Formula  Symmetry  Functional  Result
LiAu2SbSeS3  Pmn21  ML-r2SCAN meta-GGA  optical permittivity ε_opt 6.63
F4 Hf1 P2 Pr2  P-3m1  ML-r2SCAN meta-GGA  optical permittivity ε_opt 8.9
Cu1 Ge1 Te4 Tl1 Zn1  P21  ML-r2SCAN meta-GGA  r2SCAN-calculated ε_inf 12.9
indium hafnium nitride InHf3N5  C2/m  ML-r2SCAN meta-GGA  r2SCAN-calculated ε_inf 8.4
Co6 Li1 Mo2 O44 P11  Pmm2  ML-HSE06 hybrid DFT  optical permittivity ε_opt 3.81
GaBO3  Pnma  ML-HSE06 hybrid DFT  optical permittivity ε_opt 3.31
C17H18Br2N2O  C2/c  ML-HSE06 hybrid DFT  optical permittivity ε_opt 2.87
FeCl3  R-3c  ML-HSE06 hybrid DFT  optical permittivity ε_opt 4.63
plutonium thorium oxide PuTh7O16  Fmmm  ML-r2SCAN meta-GGA  r2SCAN-calculated ε_inf 4.69
Ca4 S2 Se1 Te1  P2/m  ML-HSE06 hybrid DFT  optical permittivity ε_opt 5.00
Fr2Rb3Ta5Te10  P63/mmc  ML-r2SCAN meta-GGA  r2SCAN-calculated ε_inf 9.3
copper magnesium iodide Cu2MgI4  P-3m1  ML-r²SCAN and r²SCAN+rVV10  optical permittivity ε_opt 4.67